Rough figures, taken from calculations and perturbed at random.

For the binding energy (positive if they attract) (between neutral defects) of the cadmium–sulfur complex (CdGa–SP) in GaP, approximate HSE06 yields 2.84 eV.
Approximate HSE06 predicts the migration barrier (in all three dimensions) for gallium-vacancy-assisted migration of gallium-site lanthanum in GaP (-3 charge state) (remark: The r2SCAN search in 216 sites also met a path whose top is at only about 2.2 eV) to be 2.60 eV.
The approximate r²SCAN+rVV10 prediction for the work of separation of PtSe$_2$(0001) [P$\bar{3}$m1] with a TaAs(101) [I4$_1$md] overlayer is 1.42 J/m².
We consider Hf on Al's site next to Mg on Al's site in wurtzite AlN (P63mc), for which the approximate r2SCAN binding energy (positive if they attract) (Hf_Al(0) + Mg_Al(-1) → Hf_Al–Mg_Al(-1)) is 0.36 eV.
In this work, the transition level above valence band (+1/0) for the lithium–silicon complex (LiGa–SiGa) in GaN at the approximate HSE06 level is about 0.29 eV.
Using approximate HSE06, we find that the segregation energy (from the interior of Ge) for O as an interstitial at the interface of Ge on Si(110) (1.59×10¹⁴ per cm²) is -1.57 eV.
Evaluating the free energy of segregation to grain boundaries for Au-doped Ni at 400 K with approximate r2SCAN gives about -0.3 eV.
As for the vacancy–hydrogen complex ($\mathrm{Va_{O}}$–$\mathrm{H_{i}}$) in corundum (Al$_2$O$_3$), the metastable transition level above valence band (0/-1) with approximate HSE06 comes out at 7.16 eV.
The approximate HSE06 result for the binding energy (positive if they attract) (between neutral defects) of the oxygen–fluorine complex ($\mathrm{O_{N}}$–$\mathrm{F_{i}}$) in GaN (remark: F_i can rearrange into a lower defect) is about 3.44 eV.
Estimated binding energy (positive if they attract) (between neutral defects) for Ge on Al's site next to Li on Al's site in wurtzite AlN (P63mc) (approximate HSE06): 5.29 eV.
Approximate r²SCAN+rVV10 with HSE06 band edges | a RbSmO$_2$(0001) [R$\bar{3}$m]/InSe(0001) [P$\bar{6}$m2] heterostructure (remark: 4f levels left out) | conduction offset (film less substrate) | about 4.87 eV
At the approximate HSE06 level, the binding energy (positive if they attract) (Al_Si(-1) + v_N(+3) → Al_Si–v_N(+2)) for Al on Si's site next to a vacancy of N in β-Si3N4 (P63/m) is 2.3 eV.
The approximate r2SCAN functional places the top of the highest hop in which the guest moves for ruthenium-vacancy-assisted migration of ruthenium-site molybdenum in Ru at 1.7 eV.
For the WTe$_2$/MoSeS vdW heterojunction, the electron barrier from the lower sheet into the upper expected from approximate r²SCAN+rVV10 with HSE06 band edges is 0.8 eV.
Approximate r2SCAN predicts the segregation energy (from the interior of Si0.75Ge0.25) for thallium substituted for germanium or silicon at the interface of Si$_{0.75}$Ge$_{0.25}$ grown on Si(110) (1.19×10¹⁴ per cm²) (remark: the alloy is an ordered stand-in) to be about -0.03 eV.
What does approximate r2SCAN give for the migration barrier (within the (0 0 1) plane) of Mo migration by the interstitial mechanism in YOF (R-3m, rhombohedral, charge +2) (remark: In r2SCAN the search met a form with two or more host atoms on other elements' sites, 3.9 eV under the path's top; The program warned of excitonic_instability at the lowest form or on the highest hop, so an electronic state may not be the lowest)? 4.3 eV.
